Formula & Method & Remark & Valence band step from the second layer to the first layer [eV] \\
\hline
β-Al$_{0.5}$In$_{0.25}$Ga$_{1.25}$O$_{3}$/β-In$_{0.25}$Al$_{0.75}$GaO$_{3}$ interface, pseudomorphic on β-AlGaO$_{3}$(010) & an ML model of a dielectric-dependent hybrid + SOC & this method failed a lab check & 0.10 \\
β-Al$_{0.25}$In$_{0.5}$Ga$_{1.25}$O$_{3}$/β-In$_{0.25}$Al$_{0.75}$GaO$_{3}$ interface, pseudomorphic on β-Ga$_{2}$O$_{3}$($\bar{2}$01) & an ML model of a dielectric-dependent hybrid + SOC & this method failed a lab check & 0.33 \\
β-Al$_{0.25}$In$_{0.5}$Ga$_{1.25}$O$_{3}$/β-Ga$_{2}$O$_{3}$ interface, pseudomorphic on β-Ga$_{2}$O$_{3}$(001) & an ML model of a dielectric-dependent hybrid + SOC & this method failed a lab check & 0.18 \\
β-Ga$_{1.75}$In$_{0.25}$O$_{3}$/β-Al$_{1.25}$In$_{0.5}$Ga$_{0.25}$O$_{3}$ interface, pseudomorphic on β-In$_{0.25}$Ga$_{1.75}$O$_{3}$(010) & an ML model of a dielectric-dependent hybrid + SOC & this method failed a lab check & 0.12 \\